Estimates for ideal, clean interfaces

Compound	Theory	Remark	Work of separation [J/m²]
K(110) on top of rutile-type GeO2(100)	ML-estimated r²SCAN+rVV10	this method failed a lab check: a work of adhesion's change between two substrates	1.1
Pd3B(010) on TaSb2(10-1)	ML-estimated r²SCAN+rVV10	-	2.3
Rh(001) on top of MoSi-ended Mo3Si(001)	ML-estimated r²SCAN+rVV10	this method has passed no lab check, and failed one on pairs that react	5.1
TaTe4(100) on ScPt(110)	ML-estimated r²SCAN+rVV10	-	1.2
KCuO2(010) on Pr2O2S(0001)	ML-estimated r²SCAN+rVV10	-	0.6
Zr5Te4(110) on ZrC(100)	ML-estimated r²SCAN+rVV10	-	1.2
Au(110) on CuGaS2(101)	ML-estimated r²SCAN+rVV10	this method failed a lab check: work of separation	1.2
PbTe(110) on NdPdBi(110)	ML-estimated r²SCAN+rVV10	-	1.4
Cu3Au(100) on trigonal La2O3(01-11)	ML-estimated r²SCAN+rVV10	this method failed a lab check: work of separation	1.1
La4Ti3O12(01-12) on PdF4(100)	ML-estimated r²SCAN+rVV10	-	2.1
Li(110) on SrF2(110)	ML-estimated r²SCAN+rVV10	this method failed a lab check: work of separation	0.6
Zn(0001) on SrSnO3(001) (orthorhombic perovskite structure)	ML-estimated r²SCAN+rVV10	this method failed a lab check: a work of adhesion's change between two substrates	1.2
P63/mmc WB2(0001) on Pna21 LiB3O5(100)	ML-estimated r²SCAN+rVV10	this method failed a lab check: work of separation	1.3
I-4 ZnAl2Se4(100) on Fm-3m LiF(100)	ML-estimated r²SCAN+rVV10	-	0.1
Cu(111) on top of TiAl-ended Ti3AlC(001)	ML-estimated r²SCAN+rVV10	this method has passed no lab check, and failed one on pairs that react	3.1
Pm-3n W(110) on Pnma Sr3SiO(100)	ML-estimated r²SCAN+rVV10	this method failed a lab check: work of separation	2.3